Compound, Symmetry, Case, Method, Remark, Result
TiBaO3, C2/c, Al incorporated on the Ti sublattice, ML-DFT-HSE06, further charges may be stable, acceptor ionization energy (0/-) 1.29 eV
GaN(10-10)–ErSb interface, -, -, ML-r2SCAN with HSE06 band edges, this method failed a lab check; 4f levels left out, electron Schottky barrier 0.81 eV
ZnAgPd6, P4/mmm, "Zn vacancy migration, path: the easiest", ML-r2SCAN on a learned potential's paths, -, diffusion energy barrier 1.50 eV
AgSc2YN, P4/mmm, -, ML-DFT-r2SCAN, -, shear modulus μ 64 GPa